Fe3Si/a-HfSiO4 gate stack; ML-r2SCAN (remark: a learned potential made the glass; this method failed a lab check); effective work function 4.45 eV